ML-r²SCAN+rVV10 predicts that the (110) surface of Sr2Zn4Mn2As2Te5 (space group I-4m2) has a γ<sub>surf</sub> of 0.6 J m-2.
ML-r²SCAN predicts that Y<sub>2</sub>Rh<sub>2</sub>B (space group Immm) has an electron-phonon resistivity at 300 K of 38 μΩ-cm.
ML-r²SCAN predicts that a-SiO<sub>2</sub> with a Mg<sub>3</sub>Fe overlayer (remark: a learned potential made the glass) has an ideal work of separation with unrelaxed surfaces of 1.1 J m-2.
ML-HSE06 predicts that a gold-on-barium antisite defect (Au<sub>Ba</sub>) in BaCa<sub>4</sub>Au<sub>2</sub>O<sub>8</sub> (space group I4/mmm) (remark: further charges may be stable) has an ε(+1/0) − E<sub>v</sub> of 1.2 eV.
ML-r²SCAN gives Be<sub>3</sub>N (space group R3m) a shear modulus μ of 147 GPa.
ML-r²SCAN gives SrCa<sub>2</sub>O<sub>3</sub>(130) surface (space group Fddd) a γ<sub>surf</sub> of 0.7 J m-2.
ML-r²SCAN+rVV10 with HSE06 band edges gives Fm-3m Pb(110) on C2/m Zn2V2O7(110) (remark: this method failed a lab check) an electron barrier height of 0.3 eV.
ML-r²SCAN gives MnGa<sub>3</sub>Co<sub>7</sub>Cu<sub>3</sub>(114) surface (space group P4/mmm) a work function Φ of 4.7 eV.
ML-r²SCAN+rVV10 with HSE06 band edges gives the Fe(110) (Im-3m)/BN(0001) (P6<sub>3</sub>/mmc) contact (remark: this method failed a lab check) an electron barrier height of 2.4 eV.
ML-r²SCAN+rVV10 with HSE06 band edges predicts that Ar(100) (Fm-3m) deposited on Ca<sub>4</sub>Bi<sub>2</sub>O(001) (I4/mmm) has a valence band offset ΔE<sub>v</sub> (positive if lower in Ca<sub>4</sub>Bi<sub>2</sub>O) of -7.2 eV.
ML-r²SCAN gives ordered Cs<sub>0.5</sub>K<sub>0.5</sub>P(010) surface (space group P2<sub>1</sub>2<sub>1</sub>2<sub>1</sub>) (from the bulk band edges) an ionisation energy of 1.7 eV.
ML-r²SCAN+rVV10 with HSE06 band edges gives the Ti<sub>2</sub>N(111) (P4<sub>2</sub>/mnm)/AlGaN<sub>2</sub>(100) (Pmc2<sub>1</sub>) [wurtzite (11-20)] contact (remark: this method failed a lab check) an electron barrier height of 1.5 eV.
ML-r²SCAN with HSE06 band edges gives the TaIr/GaSb(001) metal-semiconductor junction (remark: this method failed a lab check) an electron barrier height of 0.4 eV.
ML-r²SCAN gives orthorhombic PrRu2Si2 (space group Fddd, orthorhombic) a bulk modulus B of 145 GPa.
ML-r²SCAN predicts that TaNb<sub>2</sub>Mo<sub>3</sub>(100) surface (space group P4/mmm) has a γ<sub>surf</sub> of 3.1 J m-2.
ML-HSE06 predicts that AgCeSe<sub>2</sub> (space group R-3m) has a predicted VBM–CBM gap of 2.6 eV.
ML-r²SCAN predicts that InNbF<sub>6</sub> (space group R-3) has a hole effective mass of 1.8 mₑ.
ML-r²SCAN gives a neutral V vacancy in VCr2B4 (space group Immm) (V-rich) an E<sub>form</sub> of 3.4 eV.
ML-r²SCAN, without spin-orbit coupling, over all directions gives ZrGe<sub>3</sub>C<sub>2</sub>N<sub>8</sub> (space group R-3m) an electron band mass of 0.7 mₑ.
ML-r²SCAN+rVV10 with HSE06 band edges predicts that the RuAl(110) (Pm-3m)/CuBS<sub>2</sub>(110) (I-42d) contact (remark: this method failed a lab check) has an electron barrier height of 1.3 eV.
ML-r²SCAN gives a neutral vacancy on the tungsten sublattice (V<sub>W</sub>) in CuMn<sub>2</sub>WN<sub>4</sub> (space group I-4) (W-rich) an E<sub>form</sub> of 5.1 eV.
ML-r²SCAN+rVV10 gives a bilayer of Pd<sub>3</sub>Pb<sub>2</sub>S<sub>2</sub> (remark: this method failed a lab check) a work of separation of 0.52 J m-2.
ML-r²SCAN gives the hafnium–tin anti-site defect pair in Sr<sub>8</sub>HfSn<sub>7</sub>O<sub>24</sub> (space group P2<sub>1</sub>/m) (charge: 0) an antisite pair formation energy (nearby sites) of 0.0 eV.
ML-HSE06 + spin-orbit coupling predicts that the GaAs<sub>1−x</sub>Sb<sub>x</sub> (x = 0.9375)/Al<sub>0.625</sub>Ga<sub>0.375</sub>As<sub>0.6875</sub>P<sub>0.3125</sub> interface on a (110) In<sub>0.3125</sub>Ga<sub>0.6875</sub>Sb substrate (remark: this method failed a lab check) has a valence band offset ΔE<sub>v</sub> (positive if lower in Al<sub>0.625</sub>Ga<sub>0.375</sub>As<sub>0.6875</sub>P<sub>0.3125</sub>) of 0.6 eV.